Surrogate-model predictions

According to ML-estimated r2SCAN+rVV10, hexagonal Tm(0001) on hexagonal Ti2InN(10-10) has a work of separation of 2.38 J/m².
According to ML-estimated r2SCAN+rVV10, Fm-3m PtIn2(110) on I4/mmm Mn2Au(103) has a work of separation of 2.29 J/m².